ML estimates for real and hypothetical materials (not calculations).

According to ML-r²SCAN, Nb2Sn4Ge3Mo14Ir (R3) has a stiffness matrix element C33 of 364 GPa.
At the ML-r²SCAN level, CrFeBi4 (P4/mmm) shows an average sound velocity of 1.5 km/s.